Surrogate-model predictions

At the ML-estimated HSE06 level, a complex of an interstitial N atom and a vacant Hf site at nearest-neighbour separation in monoclinic HfO2 (remark: shallow levels aren't counted) shows a -5/-7 level, VBM-referenced of 4.33 eV.